Estimates, from a fitted model

# ML-estimated bandgap [eV]; ML-estimated formation enthalpy [eV per atom]; ML-estimated bulk modulus [GPa]
Ni(CO)2: 2.62 -0.66 53
CeLa$_{0.2}$Sm$_{0.8}$O$_{3}$: 2.78 -3.81 129
LiGaGe$_{1.8}$Sn$_{0.2}$Se$_{6}$: 2.37 -0.65 30.6
Cu$_{2}$ZnSi$_{0.74}$Ge$_{0.26}$O$_{4}$ (No. 82): 2.33 -1.68 111
HfS$_{1.76}$Te$_{0.24}$: 1.08 -1.67 38.3
CoTa$_{1.84}$Se$_{0.16}$O$_{5.85}$N$_{0.1}$: 2.96 -2.54 191
GaSb$_{0.56}$As$_{0.44}$: 0.76 -0.29 65
ErScZn$_{2}$SiO$_{7}$: 5.06 -3.08 150